Estimated by a model fitted to DFT

crystal & symmetry & system & theory & remark & result \\
\hline
zinc-blende GaSb & F-43m & Cl substituting for Sb immediately neighbouring the H_i defect & ML-predicted HSE06 & - & complex binding energy for total charge -1 1.02 eV \\
silicon & - & fluorine atom at an interstitial site beside a Pd_Si substitution & ML-predicted HSE06 & - & binding energy of the complex formed via Pd_Si(0) + F_i(+1) → Pd_Si–F_i(+1) 0.81 eV \\
bulk hexagonal BN & - & hafnium atom occupying a boron site next to sulfur replacing a nitrogen atom & estimated HSE06 & - & energy gain upon Hf_B(-1) + S_N(+1) → Hf_B–S_N(0) 2.39 eV \\
m-HfO2 & - & Ba on Hf's site next to Si on O's site & ML-predicted HSE06 & - & binding energy evaluated at the host's own trapped hole's level 1.92 eV \\
wurtzite AlN & - & interstitial Cr next to interstitial Na & estimated HSE06 & - & charge-neutral pair binding energy 1.34 eV \\
4H-SiC & - & sodium interstitial beside chlorine replacing a carbon atom & ML-estimated HSE06 & - & energy lowering upon pairing, Cl_C(+2) + Na_i(+1) → Cl_C–Na_i(+3) -0.58 eV \\
quartz (SiO2) & P3221 & nearest-neighbour configuration of the Be_Si substitutional defect and Cu at a site normally held by Si & ML-predicted HSE06 & - & pair binding energy at total charge -2 0.76 eV \\
rutile GeO2 & P42/mnm & Na_Ge-Ta_Ge pair & estimated HSE06 & shallow levels aren't counted & location of ε(+2/+1) above the valence band edge 0.12 eV \\
zinc-blende SiGe & - & nearest-neighbour pair of a single Si interstitial and the B-on-Ge substitution, an ordered alloy & surrogate HSE06 & shallow levels aren't counted & location of ε(+1/-1) above the valence band edge 0.84 eV \\
wurtzite GaN & - & first-neighbour pair formed by substitutional F on the N site and Mo occupying one Ga site & ML-estimated HSE06 & - & association energy for F_N(0) + Mo_Ga(0) → F_N–Mo_Ga(0) 0.95 eV \\
zinc-blende InP & - & one Li atom in an interstitial position as a nearest neighbour of Se occupying one P site & surrogate HSE06 & - & binding energy of the +2 complex -0.4 eV \\
β-Ga2O3 & C2/m & Ga_i interstitial next to an extra, interstitial gallium atom & ML-predicted HSE06 & - & binding energy (positive if they attract) (Ga_i(+3) + Ga_i(+3) → Ga_i–Ga_i(+6)) -2.08 eV \\
Sc2O3 & Ia-3 & Pd migration by the interstitial mechanism, bixbyite, charge +4 & estimated r2SCAN & - & rate-limiting migration barrier 2.21 eV \\
HfZrO4 & Pc & Al at a site normally held by Zr immediately neighbouring substitutional Se on the O site, an ordered alloy & estimated HSE06 & - & pair binding energy for a Fermi level at the conduction band's bottom 0.87 eV \\
ZrSiO4 & I41/amd & migration of interstitial arsenic, zircon-type, charge +5 & ML-r2SCAN & - & migration barrier 1.6 eV \\
θ-Al2O3 & - & Mn replacing an Al atom beside a Cd_Al substitution & estimated HSE06 & - & binding energy of the pair in charge state -1 0.2 eV \\
WC-type TaN & - & Ta-site S with an adjacent Ta vacancy & ML-predicted r2SCAN & - & migration energy 3.76 eV \\
InGaZnO4 & P2/m & first-neighbour pair formed by N occupying one O site and one Zn atom in place of a host Ga atom, an ordered alloy & surrogate HSE06 & shallow levels aren't counted & E(+4/+3) − E_VBM 0.8 eV \\
bixbyite Y2O3 & - & nickel atom at an interstitial site beside an As_Y substitution & ML-HSE06 & shallow levels aren't counted & transition level above valence band (-3/-4) 5.32 eV \\
zinc-blende GaAs & - & Si_Ga-Ta_Ga pair & ML-estimated HSE06 & - & binding energy of the +2 complex -0.24 eV \\
monoclinic ZrO2 & - & nearest-neighbor pair of Y substituting for Zr and substitutional Li on the Zr sublattice & estimated HSE06 & - & charge-neutral pair binding energy 1.25 eV \\
zinc-blende GaP & - & Cu_Ga-Si_Ga complex & ML-estimated HSE06 & - & complex binding energy for total charge -1 0.73 eV \\
rock-salt MgO & - & nearest-neighbour pair of a single F interstitial and Se at a site normally held by O & ML-predicted HSE06 & shallow levels aren't counted & ε(+2/+1) above the valence band maximum 0.84 eV \\